| compound | method | remark | ideal work of separation [J/m2] |
|---|---|---|---|
| Li(110) on SnO2(100) (rutile structure) | ML-r2SCAN+rVV10 | this method failed a lab check | 3.19 |